Tl(101̄0)/1L-MoSSe (S side down) contact by ML-r²SCAN+rVV10 with HSE06 band edges (remark: this method failed a lab check) → n-type Schottky barrier height 0.2 eV